Machine-learning estimates, not calculations

* wurtzite GaN, Ge substituting for Ga adjacent to W substituting for Ga: surrogate DFT-HSE06 (remark: shallow levels aren't counted) (+/0) thermodynamic transition level above the valence band edge 3.18 eV